Learned estimates of DFT results

CaPr2Sc2O7 (space group Cmc21) by ML-HSE06 (remark: 4f levels left out) -> estimated band gap 5.5 eV
Mn3Ta6Te11 (space group P-3m1) by ML-HSE06 -> estimated band gap 0.0 eV
Bi16CaNi7O48 (space group C2/m) by ML-HSE06 -> estimated band gap 0.2 eV
Rb6S2Se (space group P-62m) by ML-HSE06 -> estimated band gap 2.6 eV
Ba2InS5Sb (space group Cmc21) by ML-G0W0 with spin-orbit coupling -> estimated band gap 2.1 eV
CaGdMgO6Sb (space group Pc) by ML-HSE06 -> estimated band gap 5.7 eV
Gd2O2S (space group P63/mmc) by ML-GW (G₀W₀@r²SCAN) -> estimated band gap 4.4 eV
FeC4H4O4·H2O (space group Pmn21) by ML-HSE06 -> estimated band gap 3.3 eV